# Learned estimates of DFT results for real and hypothetical materials

Crystal & Symmetry & Theory & Static dielectric constant \\
\hline
monoclinic FrRbSnO3 & C2/c, #15 & ML-r2SCAN+U and HSE06 & 10 \\
tetragonal Sn2TaVO6 & I4/mmm, #139 & ML-r2SCAN+U and HSE06 & 89 \\
rhombohedral Sr2Zr7O16 & R-3, #148 & ML-DFT-r2SCAN & 20 \\
cubic chromium trifluoride (CrF3) & Pm-3m, #221 & ML-r2SCAN+U and HSE06 & 5.0 \\
triclinic Ti2In2Ag2GeSe6S3 & P1, #1 & ML-r2SCAN and r2SCAN+rVV10 & 16 \\
tetragonal zinc gallium telluride (ZnGa2Te4) & I-4, #82 & ML-r2SCAN and r2SCAN+rVV10 & 11 \\
orthorhombic La2Se2S & Pca21, #29 & ML-DFT-r2SCAN & 20 \\
orthorhombic YMnAlS4 & Imma, #74 & ML-DFT-r2SCAN & 14 \\
orthorhombic calcium tungsten oxide (CaWO4) & Pnn2, #34 & ML-DFT-r2SCAN & 18 \\
trigonal KNiClO6 & P312, #149 & ML-DFT-r2SCAN & 7 \\
LaCrGeO5 & Cmce & ML-r2SCANh & 13 \\
trigonal BaMg2O3 & P-3m1, #164 & ML-r2SCAN+rVV10 & 23 \\